Crystal	Space group	System	Method	Solution energy relative to the elemental solute [eV]
Ru	P6₃/mmc	isolated Pd impurity	ML-r2SCAN	0.72